In2GeS2 in P-3m1, neutral S vacancy
functional: ML-r²SCAN+rVV10
ΔM_tot per vacancy: -0.001 μ_B

NaSrSb in Pnma, neutral vacant Na site
functional: ML-r²SCAN+rVV10
ΔM_tot per vacancy: 0.034 μ_B

LiBaSb in P63/mmc, neutral Ba vacancy
functional: ML-r²SCAN+rVV10
ΔM_tot per vacancy: 0.008 μ_B

Li6CdZn5V5SbO24 in P1, neutral O vacancy
functional: ML-PBEsol
ΔM_tot per vacancy: -0.002 μ_B

Li2MgSiO4 (lithium magnesium orthosilicate) in Pc, neutral vacant O site
functional: ML-r2SCAN
ΔM_tot per vacancy: -0.002 μ_B

ZrNbZn6 in P4/mmm, neutral vacant Nb site
functional: ML-r2SCAN
ΔM_tot per vacancy: 0.002 μ_B

Sc7AlFe4Si2 in P-42c, neutral vacant Fe site
functional: ML-r2SCAN
ΔM_tot per vacancy: -0.840 μ_B

YPd2Si2 in I4/mmm, neutral vacant Y site
functional: ML-r2SCAN
ΔM_tot per vacancy: 0.000 μ_B

Y2HgO4 in C2/m, neutral vacant O site
functional: ML-r2SCAN
ΔM_tot per vacancy: -0.002 μ_B

LaBiSe3 in Pnma, neutral Se vacancy
functional: ML-r²SCAN+rVV10
ΔM_tot per vacancy: 0.001 μ_B

CdAs2O4 in C2, neutral O vacancy
functional: ML-r²SCAN+U
ΔM_tot per vacancy: 0.004 μ_B

BaMoO4 in I41/a, neutral O vacancy
functional: ML-r2SCAN
ΔM_tot per vacancy: -0.002 μ_B

ZnY2Ge4O12 in Ccc2, neutral vacant O site
functional: ML-HSE06
ΔM_tot per vacancy: -0.001 μ_B

CaLaGa3OS6 in Cmm2, neutral vacant O site
functional: ML-r²SCAN+U
ΔM_tot per vacancy: -0.002 μ_B

Zn5CN2 in P-4m2, neutral vacant N site
functional: ML-r2SCAN
ΔM_tot per vacancy: -0.004 μ_B

FeCoIrAl in F-43m, neutral Fe vacancy
functional: ML-LDA
ΔM_tot per vacancy: -3.285 μ_B

NaAc2NbO6 in P21/c, neutral vacant O site
functional: ML-r2SCAN
ΔM_tot per vacancy: -0.002 μ_B

Ba4NiTa2BiO12 in R-3m, neutral O vacancy
functional: ML-r2SCAN
ΔM_tot per vacancy: 0.006 μ_B

Y3RhZn3 in Cmcm, neutral vacant Zn site
functional: ML-r2SCAN
ΔM_tot per vacancy: 0.001 μ_B

Na7Cu7Te7WS2 in P4/nmm, neutral vacant Te site
functional: ML-r2SCAN
ΔM_tot per vacancy: 0.001 μ_B

Mg2CdS3 in Cc, neutral vacant S site
functional: ML-r2SCAN
ΔM_tot per vacancy: 0.001 μ_B

Ca2GeO4 (calcium orthogermanate) in Pbam, neutral vacant O site
functional: ML-r2SCAN
ΔM_tot per vacancy: -0.001 μ_B

Ca3SO6 in R-3, neutral vacant O site
functional: ML-r2SCAN
ΔM_tot per vacancy: -0.002 μ_B

Ca2Bi2Se5 in Pnma, neutral vacant Se site
functional: ML-r²SCAN+rVV10
ΔM_tot per vacancy: 0.001 μ_B

MgScTiN3 in P3112, neutral vacant N site
functional: ML-r2SCAN
ΔM_tot per vacancy: -0.001 μ_B

InAl(BO3)2 in R32, neutral O vacancy
functional: ML-r2SCAN
ΔM_tot per vacancy: 0.001 μ_B

Si2LuAl3 in R-3m, neutral vacant Lu site
functional: ML-r2SCAN
ΔM_tot per vacancy: 0.001 μ_B

Pd6SiB in Pmc21, neutral vacant B site
functional: ML-r2SCAN
ΔM_tot per vacancy: 0.000 μ_B

La3PTe2 in C2/m, neutral vacant P site
functional: ML-r²SCAN+rVV10
ΔM_tot per vacancy: 0.009 μ_B

Zr5Si4 in P41212, neutral Si vacancy
functional: ML-r2SCAN
ΔM_tot per vacancy: 0.001 μ_B

Cs5AgP2 in P63/mmc, neutral vacant Ag site
functional: ML-r2SCAN
ΔM_tot per vacancy: 0.970 μ_B

Cs4SbO5 in I4, neutral O vacancy
functional: ML-r2SCAN
ΔM_tot per vacancy: -0.135 μ_B